(0001) TlAuS2 surface (space group R-3m) by ML-r2SCAN+rVV10 → ionization potential 4.95 eV
K2TiH2F8 (space group P21/c), (10-1) surface by ML-r2SCAN → ionization potential 9.20 eV
(100) Sn2MnNb2O8 surface (space group C2/c) by ML-r2SCAN → ionization potential 4.76 eV
(10-12) BaSnSb2S6 surface (space group P-31c) by ML-r2SCAN+rVV10 → ionization potential 5.31 eV
(1-11) K2MgWO2(PO4)2 surface (space group P1) by ML-r2SCAN → ionization potential 6.31 eV
(100) SmWO4Cl surface (space group P21/c) by ML-r2SCAN (remark: 4f levels left out) → ionization potential 8.72 eV
(010) Li2Ti2O5 surface (space group Imm2) by ML-r2SCAN → ionization potential 6.37 eV
Nd(OH)2Br (space group P21/m), (101) surface by ML-r2SCAN (remark: 4f levels left out) → ionization potential 6.63 eV
(01-2) SrMg8Zn3Te12 surface (space group P1) by ML-r2SCAN+rVV10 → ionization potential 5.73 eV
(10-10) Li2MgO2 surface (space group P-3m1) by ML-r2SCAN+rVV10 → ionization potential 4.10 eV
(30-1) SrSi11Ni7O30 surface (space group P2) by ML-r2SCAN → ionization potential 6.18 eV
(102) K3AsSe4 surface (space group Pnma) by ML-r2SCAN → ionization potential 4.48 eV